# Surrogate-model predictions for known or invented materials (not calculations)

ML-r2SCAN+rVV10 run on Cu3Au (111) on WSi2 (001) (remark: this method failed a lab check) finished: W_sep = 3.07 J/m^2
ML-r²SCAN run on crystalline HfWC2 gate on ZrO2 (remark: a learned potential made the glass) finished: ideal work of separation with unrelaxed surfaces = 2.20 J/m^2